Rough figures, taken from calculations and perturbed at random.

Our approximate r²SCAN+rVV10 with HSE06 band edges estimate of the valence band lineup (InSe measured from ZnPS3) for a ZnPS3/InSe heterobilayer (remark: this method failed a lab check: barrier for holes) is about -0.2 eV.
The entry for crystalline W3Nb on top of amorphous ZrO2, with 7 O/nm² at the interface (remark: a learned potential made the glass) records the approximate r2SCAN rigid work of separation as 2.64 J m⁻².
System: 4H-SiC covered by amorphous Hf0.7B0.3O1.85 (remark: a learned potential made the glass); functional: approximate r²SCAN with hybrid band edges; valence-band offset ΔE_v (barrier for holes): 2.14 eV.
As for S at a substitutional site complexed with F at an interstitial site in c-Si, the association energy (energy cost of separating the pair) for Fermi energy at the conduction band edge with approximate HSE06 comes out at about 1.01 eV.
Going by approximate HSE06, the association energy (energy cost of separating the pair) for neutral defects for As on Si's site next to interstitial Si in diamond cubic Si (Fd-3m) (remark: As_Si–Si_i(0) has rearranged away from the named sites) should be about 1.06 eV.
For a vacancy of O next to interstitial H in alpha-quartz SiO2 (P3221), the approximate HSE06 association energy (energy cost of separating the pair) for Fermi energy at the conduction band edge is 0.55 eV.
The approximate HSE06 data give the 3D migration energy barrier E_m for diffusion of interstitial Al in zinc blende ZnTe (F-43m, #216, +3 charge state) (remark: In r2SCAN a form with the displaced host atom further from the guest, or the host further rearranged, lies up to 0.5 eV below the lowest compact form) as 1.15 eV.
Our approximate HSE06 estimate of the (1-/2-) CTL below the CBM for N-site C complexed with Al-site Ca in wurtzite AlN (P6_3mc, #186) is about 2.51 eV.
As for Hf-site Mg complexed with Cu at an interstitial site in m-HfO2, the (1-/3-) CTL above the VBM with approximate PBE0 comes out at about 5.6 eV.
If approximate r²SCAN (Ansatz, on a learned potential's structure, mesh ang: 32) is used for the iridium Σ5(210) boundary with an interstitial silicon impurity at site #1, the resulting segregation energy per defect is about -1.48 eV.
For a system consisting of Al0.3125Ga0.6875N/In0.125Ga0.875N on Mg0.0625Zn0.9375O(0001) (remark: this method failed a lab check: barrier for holes), the approximate HSE06 + SOC valence band lineup (Al0.3125Ga0.6875N measured from In0.125Ga0.875N) is -0.12 eV.
System: F-43m InAs(110) on Ia-3 Y2O3(110); functional: approximate r²SCAN+rVV10 with HSE06 band edges; conduction band lineup (InAs measured from Y2O3): about -3.01 eV.
For O in place of As or P at the interface of In0.5Al0.5As on InP(001) (1.43×10¹⁴ per cm²), the bulk-to-interface segregation energy ΔE_seg (InP bulk reference) expected from approximate HSE06 is -0.32 eV.
The bulk-to-interface segregation energy ΔE_seg (Si0.25Ge0.75 bulk reference) for the Cl interstitial at the interface between the Ge layer and the underlying Si0.25Ge0.75(001) (0.79×10¹⁴/cm²) (remark: another sort of site lies lower; the alloy is an ordered stand-in), according to approximate r2SCAN, is 0.13 eV.
As for interfacial As-site P in the AlAs/GaAs(001) heterostructure (1.56×10¹⁴/cm²), the energy for As-site substitution in the AlAs interior with respect to the main interfacial site with approximate HSE06 comes out at 0.0 eV.
Entry for interfacial As-site P in the Al0.25Ga0.75As/GaAs(001) heterostructure (1.56×10¹⁴/cm²): approximate HSE06 change in the band offsets of Al0.25Ga0.75As relative to GaAs = -0.03 eV.
